Neural-network predictions for known or invented materials.

Within ML-r2SCAN, MnPd9Ag2 (P4/mmm) is found to have a highest plasma frequency of 5.36 eV.